Machine-learning estimates, not calculations

## CdTe (F-43m), interstitial Ge diffusion, zinc-blende, charge +2
surrogate r2SCAN results
migration barrier: 0.89 eV

## cubic diamond (C), complex of the O_C substitutional defect and Pt substituting for C at nearest-neighbour separation
surrogate HSE06 results
binding energy (positive if they attract) (Fermi level at the conduction band's bottom): 3.56 eV